Task: estimate the ML-r2SCAN with HSE06's shift result for amorphous Ni53Si36Y11 oxide (remark: a learned potential made the glass; this method failed a lab check).
Answer: predicted band gap energy by the Tauc method 4.9 eV

Q: What does ML-r2SCAN with HSE06's shift give for amorphous silicon calcium oxynitride (Si0.79Ca0.21O0.99N0.533) (remark: a learned potential made the glass; this method failed a lab check)?
A: The predicted band gap energy by the Tauc method is 5.4 eV.

Q: What does ML-r2SCAN with HSE06's shift give for a-Ta0.55Sr0.45O1.82 (remark: a learned potential made the glass; this method failed a lab check)?
A: The predicted band gap energy by the Tauc method is 5.1 eV.

Task: estimate the ML-r2SCAN with HSE06's shift result for a-Se0.45Sb0.3Ge0.25 (remark: a learned potential made the glass; this method failed a lab check).
Answer: predicted band gap energy by the Tauc method 0.7 eV

Task: estimate the ML-r2SCAN with HSE06's shift result for amorphous aluminum scandium oxynitride (Al0.82Sc0.18O1.327N0.115) (remark: a learned potential made the glass; this method failed a lab check).
Answer: predicted band gap energy by the Tauc method 5.3 eV

Q: What does ML-r2SCAN with HSE06's shift give for amorphous Sn48Se36S16 (remark: a learned potential made the glass; this method failed a lab check)?
A: The predicted band gap energy by the Tauc method is 0.8 eV.

Q: What does ML-r2SCAN with HSE06's shift give for amorphous silicon aluminum boron oxynitride (Si0.68Al0.26B0.06O1.528N0.208) (remark: a learned potential made the glass; this method failed a lab check)?
A: The predicted band gap energy by the Tauc method is 6.2 eV.

Task: estimate the ML-r2SCAN with HSE06's shift result for amorphous silicon yttrium calcium oxynitride (Si0.6Y0.23Ca0.17O0.858N0.572) (remark: a learned potential made the glass; this method failed a lab check).
Answer: predicted band gap energy by the Tauc method 4.7 eV

Task: estimate the ML-r2SCAN with HSE06's shift result for amorphous Ti45Al33Ta22 oxide (remark: a learned potential made the glass; this method failed a lab check).
Answer: predicted band gap energy by the Tauc method 4.2 eV

Task: estimate the ML-r2SCAN with HSE06's shift result for a-S0.66Te0.24Sb0.1 (remark: a learned potential made the glass; this method failed a lab check).
Answer: predicted band gap energy by the Tauc method 1.1 eV

Task: estimate the ML-r2SCAN with HSE06's shift result for amorphous zirconium strontium lanthanum oxynitride (Zr0.72Sr0.21La0.07O0.823N0.621) (remark: a learned potential made the glass; this method failed a lab check).
Answer: predicted band gap energy by the Tauc method 3.2 eV

Q: What does ML-r2SCAN with HSE06's shift give for a-Ti0.86Ba0.14O1.86 (remark: a learned potential made the glass; this method failed a lab check)?
A: The predicted band gap energy by the Tauc method is 4.1 eV.

Q: What does ML-r2SCAN with HSE06's shift give for amorphous Zr32Nb28Hf26Si14 oxide (remark: a learned potential made the glass; this method failed a lab check)?
A: The predicted band gap energy by the Tauc method is 4.5 eV.

Q: What does ML-r2SCAN with HSE06's shift give for a-Sb0.54Ge0.25Bi0.21 (remark: a learned potential made the glass; this method failed a lab check)?
A: The predicted band gap energy by the Tauc method is 0.3 eV.

Task: estimate the ML-r2SCAN with HSE06's shift result for amorphous B57Mg36Si7 oxide (remark: a learned potential made the glass; this method failed a lab check).
Answer: predicted band gap energy by the Tauc method 6.7 eV

Task: estimate the ML-r2SCAN with HSE06's shift result for amorphous Si68Ta32 oxynitride with 66% N (remark: a learned potential made the glass; this method failed a lab check).
Answer: predicted band gap energy by the Tauc method 3.5 eV

Task: estimate the ML-r2SCAN with HSE06's shift result for amorphous Sb11Se89 (remark: a learned potential made the glass; this method failed a lab check).
Answer: predicted band gap energy by the Tauc method 1.3 eV

Q: What does ML-r2SCAN with HSE06's shift give for a-Si0.63Mg0.37O1.63 (remark: a learned potential made the glass; this method failed a lab check)?
A: The predicted band gap energy by the Tauc method is 6.1 eV.

Q: What does ML-r2SCAN with HSE06's shift give for amorphous silicon barium aluminum oxynitride (Si0.75Ba0.18Al0.07O0.472N0.876) (remark: a learned potential made the glass; this method failed a lab check)?
A: The predicted band gap energy by the Tauc method is 4.5 eV.

Task: estimate the ML-r2SCAN with HSE06's shift result for a-Si0.55P0.25Zn0.1La0.1O1.97 (remark: a learned potential made the glass; this method failed a lab check).
Answer: predicted band gap energy by the Tauc method 6.7 eV

Task: estimate the ML-r2SCAN with HSE06's shift result for a-La0.47Hf0.42Ta0.11O1.82 (remark: a learned potential made the glass; this method failed a lab check).
Answer: predicted band gap energy by the Tauc method 5.2 eV

Task: estimate the ML-r2SCAN with HSE06's shift result for amorphous Sb42Si21In7Se30 (remark: a learned potential made the glass; this method failed a lab check).
Answer: predicted band gap energy by the Tauc method 0.5 eV

Task: estimate the ML-r2SCAN with HSE06's shift result for a-Al0.55Zr0.28Hf0.17O1.72 (remark: a learned potential made the glass; this method failed a lab check).
Answer: predicted band gap energy by the Tauc method 5.5 eV

Q: What does ML-r2SCAN with HSE06's shift give for amorphous Ca73P21Sr6 oxide (remark: a learned potential made the glass; this method failed a lab check)?
A: The predicted band gap energy by the Tauc method is 5.2 eV.

Q: What does ML-r2SCAN with HSE06's shift give for amorphous silicon aluminum zirconium oxynitride (Si0.63Al0.23Zr0.14O1.147N0.492) (remark: a learned potential made the glass; this method failed a lab check)?
A: The predicted band gap energy by the Tauc method is 4.2 eV.

Q: What does ML-r2SCAN with HSE06's shift give for a-Ta0.47Nb0.43Hf0.1O2.45 (remark: a learned potential made the glass; this method failed a lab check)?
A: The predicted band gap energy by the Tauc method is 4.3 eV.

Task: estimate the ML-r2SCAN with HSE06's shift result for a-Ge0.45Ga0.27Se0.25Ag0.03 (remark: a learned potential made the glass; this method failed a lab check).
Answer: predicted band gap energy by the Tauc method 0.6 eV

Q: What does ML-r2SCAN with HSE06's shift give for amorphous Ni55Cu27Hf18 oxide (remark: a learned potential made the glass; this method failed a lab check)?
A: The predicted band gap energy by the Tauc method is 3.7 eV.

Q: What does ML-r2SCAN with HSE06's shift give for amorphous Al62B36Zr2 oxynitride with 23% N (remark: a learned potential made the glass; this method failed a lab check)?
A: The predicted band gap energy by the Tauc method is 5.1 eV.

Q: What does ML-r2SCAN with HSE06's shift give for amorphous phosphorus magnesium oxynitride (P0.88Mg0.12O0.331N1.326) (remark: a learned potential made the glass; this method failed a lab check)?
A: The predicted band gap energy by the Tauc method is 5.1 eV.

Task: estimate the ML-r2SCAN with HSE06's shift result for amorphous hafnium titanium oxynitride (Hf0.79Ti0.21O1.357N0.429) (remark: a learned potential made the glass; this method failed a lab check).
Answer: predicted band gap energy by the Tauc method 3.4 eV

Task: estimate the ML-r2SCAN with HSE06's shift result for a-Te0.52Ge0.35In0.13 (remark: a learned potential made the glass; this method failed a lab check).
Answer: predicted band gap energy by the Tauc method 0.4 eV